Machine-learning estimates for materials that may not exist (not simulated directly):

At the ML-r2SCAN+rVV10 level, KTbS₂(101̄1) grown on CoAl₂O₄(110) (remark: this method failed a lab check) shows a W_sep of 1.1 J/m2.

According to ML-r2SCAN+rVV10 with HSE06 band edges, interstitial Li in SrTe (Fm-3m) (remark: further charges may be stable) has a donor level (1+/0) above Ev of 2.4 eV.

According to ML-HSE, the (001) surface of calcium pyrovanadate (P1̄) (from the bulk band edges) has an ionization potential (IP) of 8.0 eV.

At the ML-r²SCAN level, amorphous cobalt-niobium-boron alloy (77 at.% Co, 15 at.% Nb and 8 at.% B) (remark: a learned potential made the glass) shows a ΔE_form of 0.1 eV per atom.

According to ML-r2SCAN+U, the (100) surface of SrCaFeNbO₆ (F4̄3m) (from the bulk band edges) has an ionization potential (IP) of 5.1 eV.

At the ML-r2SCAN+rVV10 level, amorphous Fe68B32 oxynitride with 24% N (remark: a learned potential made the glass) shows a modulus of elasticity in tension of 93 GPa.

At the ML-r2SCAN+rVV10 with HSE06 band edges level, the Ir(111)/diamond-type C(111) interface shows an n-type barrier height of 4.1 eV.

At the ML-r2SCAN+rVV10 level, the (11-1) surface of Cs3KSbAsSe3 (P21/c) shows an ionization potential (IP) of 3.5 eV.

According to ML-r2SCAN+rVV10, K₂S(110) grown on N(111) [Fd3̄m] (remark: this method failed a lab check) has a W_sep of 0.8 J/m2.

According to an ML model of a dielectric-dependent hybrid + spin-orbit coupling, the Ag₀.₅Na₀.₅TaO₃–KTaO₃ heterointerface, strained to SrTiO₃ (001) (remark: this method failed a lab check) has a conduction band discontinuity ΔEc (positive if higher in KTaO₃) of -0.3 eV.

According to ML-r2SCAN+rVV10, Pd4Co2Au3Bi (I4/mmm) has an enthalpy of formation of 0.0 eV per atom.

At the ML-r2SCAN+rVV10 level, Cd₃Be₁₁Te₁₄ (P4̄m2) (temperature: 300) shows a directionally averaged lattice thermal conductivity κl at 300 K for a monoisotopic composition (Peierls–Boltzmann equation, r2SCAN) of 10 W/m-K.

At the ML-HSE level, C₂H₆KO₆As (P2₁/c) shows an estimated bandgap of 6.7 eV.

At the ML-G0W0 with spin-orbit coupling level, AsS₇ (P1) shows an estimated bandgap of 3.5 eV.

At the ML-r2SCAN+rVV10 with HSE06 band edges level, the Ag₂F(101̄0)/Tl₂PtCl₆(100) interface, coincidence cell 3 (remark: this method failed a lab check) shows an n-type barrier height of 0.4 eV.

According to ML-r2SCAN with HSE06 band edges, ZrNi on a diamond(111) substrate (remark: this method failed a lab check) has an n-type barrier height of 4.1 eV.